Machine-learning estimates, not calculations

crystal	symmetry	system	functional	remark	result
orthorhombic hafnium(IV) oxide	Pca2₁	silicon substitutional on hafnium adjacent to a tungsten substitutional on hafnium	ML-predicted HSE	shallow levels aren't counted	(3−/4−) CTL above the VBM 5.34 eV
hexagonal gallium mononitride	-	zirconium substitutional on gallium adjacent to a carbon interstitial	surrogate HSE	shallow levels aren't counted	(2+/+) CTL above the VBM 1.2 eV